# Approximate values from a learned model for known or invented materials

ML-HSE06 + SOC run on Al0.5625Ga0.4375As0.625Sb0.375/Al0.25Ga0.75As0.0625Sb0.9375 on GaP0.3125Sb0.6875(001) finished: predicted Eg(second layer) = 0.9 eV